A fitted model's guesses for possibly hypothetical materials.

[ML-r2SCAN] HfRuIr2B (P4/mmm, #123): SOC-corrected cohesive energy = 6.93 eV atom⁻¹
[ML-r2SCAN] Sb2CrGe (Cc, #9): imaginary part of the dielectric function at 633 nm = 22.1
[ML-r2SCAN] YWNi4 (F-43m, #216): d ln μ/d ln V of the magnetic moment μ = 3.46
[ML-r2SCAN+rVV10 and r2SCAN] Tl7S10 (R32, #155): maximum effective transverse piezoelectric coefficient e31,f = 0.40 C m⁻²